Surrogate-model predictions for possibly hypothetical materials (not simulated directly).

- ZrNb2Al5V4W5 (No. 29): ML-r²SCAN shear elastic modulus 84 GPa